# Machine-learning estimates for real and hypothetical materials (not calculations)

compound; space group; functional; plasma frequency [eV]
Ca6ZnN3; P21/m; ML-DFT-r2SCAN; 1.69
Y7Fe3Co3Cu7; P31m, no. 157; ML-DFT-r2SCAN; 2.07
PtYSe; P213, no. 198; ML-DFT-r2SCAN; 2.33
Li3Al7; C2/m, no. 12; ML-DFT-r2SCAN; 7.61
MoTc4Si3; I4/mcm, no. 140; ML-DFT-r2SCAN; 3.00
CsSc5Cu6As7; I-4m2, no. 119; ML-DFT-r2SCAN; 2.24
SrMg2Ga2; I4/mmm; ML-DFT-r2SCAN; 5.07
Ti4Mn3Rh; Pmmm, no. 47; ML-DFT-r2SCAN; 4.20
LaIr4Si2; P42/mnm, no. 136; ML-DFT-r2SCAN; 3.30
LaCo3Ga2; P6/mmm, no. 191; ML-DFT-r2SCAN; 2.76
Cu3Ni5Rh10Au2; P-3m1, no. 164; ML-DFT-r2SCAN; 5.00
NiPd6Bi4Te4; P3m1, no. 156; ML-DFT-r2SCAN; 3.95
Ta4WC4; Pnma, no. 62; ML-DFT-r2SCAN; 3.12
SmNbGe; P4/nmm, no. 129; ML-DFT-r2SCAN; 3.49
HfPt2; Fd-3m, no. 227; ML-DFT-r2SCAN; 3.78
BaCa2ScAg4; R-3m, no. 166; ML-DFT-r2SCAN; 3.69